# Approximate values from a learned model for real and hypothetical materials (not first-principles results)

NaSmHfO4 (space group P4/nmm) was studied in ML-r2SCAN shifted to the HSE06 gap, where its static electronic birefringence equals 0.03.
Within ML-r2SCAN shifted to the HSE06 gap, tetragonal TcNa$_{5}$O$_{2}$Te (space group No. 123) is found to have a static electronic birefringence of 0.08.
Within ML-r2SCAN+U+rVV10 shifted to the HSE06 gap, monoclinic cesium hexachlorotungstate(V) (space group No. 15) is found to have a static electronic birefringence of 0.05.
orthorhombic MoCaON$_{2}$ (space group No. 26) was studied in ML-r2SCAN shifted to the HSE06 gap, where its static electronic birefringence equals 0.4.
tetragonal InNiIO$_{6}$ (space group No. 102) was studied in ML-r2SCAN shifted to the HSE06 gap, where its static electronic birefringence equals 0.07.
Within ML-r2SCAN shifted to the HSE06 gap, monoclinic Zn$_{2}$P$_{2}$Se$_{7}$ (space group No. 5) is found to have a static electronic birefringence of 0.14.
Within ML-r2SCAN+U shifted to the HSE06 gap, monoclinic Cd$_{3}$NaRbO$_{4}$ (space group No. 8) is found to have a static electronic birefringence of 0.07.
Fe2TiGa3(PO4)6 (space group P1) was studied in ML-r2SCAN+U shifted to the HSE06 gap, where its static electronic birefringence equals 0.03.